# Neural-network predictions (not first-principles results)

| compound | space group | method | result |
|---|---|---|---|
| BiFrO2 | Pbcm | ML-r²SCAN | electronic permittivity by r2SCAN 3.72 |
| KLaSiC4N8 | P4/mbm | ML-HSE | electronic permittivity 3.12 |
| SnCuSbO6 | P4_2nm | ML-r²SCAN | electronic permittivity 6.79 |
| BaNd2PdO5 | P4/mbm | ML-r²SCAN | electronic permittivity 5.14 |
| BaThP2 | I41/amd | ML-r²SCAN | electronic permittivity by r2SCAN 11.9 |
| MnBaLi3N3 | R-3 | ML-HSE | electronic permittivity 5.74 |
| NbAlLi4O6 | C2 | ML-HSE06, on the structure from r2SCAN | electronic permittivity in HSE06 3.54 |
| CoCuF3 | Pmn2_1 | ML-HSE | electronic permittivity 2.73 |
| SrCaPaVO6 | P1 | ML-HSE | electronic permittivity 4.29 |
| TiRa3O5 | I4/mcm | ML-r2SCAN0 | electronic permittivity 3.52 |
| InK3Se3 | P2_1/c | ML-HSE | electronic permittivity 3.84 |
| lanthanum tantalate | Pnna | ML-r²SCAN | electronic permittivity 4.64 |